Estimated by a model fitted to DFT

According to ML-predicted hybrid DFT (HSE06), a nearest-neighbor C_Al–S_O pair in α-Al2O3 has a binding energy (> 0 is attractive) for C_Al′′′ + S_O^{×} -> (C_Al–S_O)′′′ of 1.79 eV.
At the estimated hybrid DFT (HSE06) level, a nearest-neighbor Ag_Sn–C_Sn pair in rutile O2Sn (space group P42/mnm) shows a binding energy (> 0 is attractive) for Ag_Sn^{×} + C_Sn^{×} -> (Ag_Sn–C_Sn)^{×} of 1.44 eV.
According to ML-estimated hybrid DFT (HSE06), a nearest-neighbor Ni_i–O_i pair in diamond-cubic Ge (space group Fd-3m) has a binding energy (> 0 is attractive) for Fermi energy at mid-gap of 0.37 eV.
According to estimated hybrid DFT (HSE06), B on Zn's site next to Sn on Zn's site in InGaZnO4 (space group P2/m) (an ordered alloy) has a binding energy (> 0 is attractive) for Fermi energy at mid-gap of -0.38 eV.
At the ML-hybrid DFT (HSE06) level, a nearest-neighbor Al_Si–La_Si pair in beta-N4Si3 shows a binding energy (> 0 is attractive) for Al_Si^{×} + La_Si^{×} -> (Al_Si–La_Si)^{×} of 0.77 eV.
At the surrogate hybrid DFT (HSE06) level, Ga on Ti's site next to Sc on Ti's site in tetragonal SrTiO3 (space group I4/mcm) shows a binding energy (> 0 is attractive) for Fermi energy at the conduction band edge of -0.18 eV.
At the surrogate hybrid DFT (HSE06) level, a nearest-neighbor C_i–K_i pair in alpha-GaN shows a binding energy (> 0 is attractive) for Fermi energy at the conduction band edge of 1.15 eV.
At the surrogate hybrid DFT (HSE06) level, a nearest-neighbor Si_Be–Zn_Be pair in wurtzite BeO shows a binding energy (> 0 is attractive) for neutral pair from neutral constituents of 0.59 eV.
At the ML-estimated hybrid DFT (HSE06) level, Pd migration by the interstitial mechanism in HfO2 (space group Pca21) (polar orthorhombic, charge +2) shows a migration barrier of 2.23 eV.
At the ML-predicted DFT (r2SCAN) level, diffusion of interstitial phosphorus in CSi (space group F-43m) (3C, q = +2) shows a migration barrier of 2.16 eV.
According to ML-predicted hybrid DFT (HSE06), a nearest-neighbor Vac_C–Co_i pair in cubic diamond (C) has a binding energy (> 0 is attractive) for Vac_C′ + Co_i^{×} -> (Vac_C–Co_i)′ of 6.93 eV.
At the ML-hybrid DFT (HSE06) level, a nearest-neighbor Zn_Si–O_i pair in α-quartz O2Si (space group P3221) shows a binding energy (> 0 is attractive) for Zn_Si′′ + O_i^{×} -> (Zn_Si–O_i)′′ of 0.29 eV.
At the estimated hybrid DFT (HSE06) level, a nearest-neighbor C_O–Ga_Mg pair in rock-salt MgO (remark: shallow levels aren't counted) shows a (7+/5+) defect level above the top of the valence band of 0.43 eV.
According to surrogate DFT (r2SCAN), diffusion of interstitial gallium in In2O3 (indium oxide) (space group Ia-3) (bixbyite, q = +3) has a migration barrier of 0.95 eV.
According to ML-estimated hybrid DFT (HSE06), a nearest-neighbor As_O–Si_Zr pair in HfZrO4 (hafnium zirconium oxide) (space group Pc) (long-range-ordered alloy) has a binding energy (> 0 is attractive) for neutral pair from neutral constituents of 1.58 eV.
At the estimated hybrid DFT (HSE06) level, a nearest-neighbor Mg_Ti–Ni_Ti pair in anatase O2Ti (space group I41/amd) shows a binding energy (> 0 is attractive) for Fermi energy at the conduction band edge of -0.3 eV.
According to estimated hybrid DFT (HSE06), a nearest-neighbor C_O–O_i pair in ceria (CeO2) (space group Fm-3m) (remark: shallow levels aren't counted) has a (6+/4+) defect level above the top of the valence band of 1.18 eV.
According to ML-estimated hybrid DFT (HSE06), interstitial C next to interstitial Mn in diamond cubic Si (space group Fd-3m) has a binding energy (> 0 is attractive) for Fermi energy at the valence band edge of 1.4 eV.
According to surrogate hybrid DFT (HSE06), a nearest-neighbor Ca_Ga–Vac_Ga pair in beta-Ga2O3 (remark: shallow levels aren't counted) has a (2−/3−) defect level above the top of the valence band of 2.28 eV.
According to ML-hybrid DFT (HSE06), a nearest-neighbor Zr_Ga–Vac_As pair in CuAu-I ordered As2GaIn (long-range-ordered alloy) (remark: shallow levels aren't counted) has a (2+/+) defect level above the top of the valence band of 0.4 eV.
At the ML-predicted hybrid DFT (HSE06) level, a nearest-neighbor Ca_Zn–P_S pair in zinc-blende SZn (space group F-43m) (remark: shallow levels aren't counted) shows a (0/−) defect level above the top of the valence band of 1.03 eV.
According to estimated hybrid DFT (HSE06), a nearest-neighbor Se_S–Cr_i pair in tungstenite (S2W) (space group P63/mmc) has a binding energy (> 0 is attractive) for Fermi energy at the conduction band edge of 0.03 eV.
According to ML-estimated hybrid DFT (HSE06), Ca on B's site next to interstitial Cr in BN (space group F-43m) has a binding energy (> 0 is attractive) for Ca_B′ + Cr_i^{×} -> (Ca_B–Cr_i)′ of 0.94 eV.
At the ML-hybrid DFT (HSE06) level, aluminum substituting for lanthanum paired with a vanadium interstitial defect in A-La2O3 shows a binding energy (> 0 is attractive) for Al_La^{×} + vanadium_i^{•••} -> (Al_La–vanadium_i)^{•••} of 1.12 eV.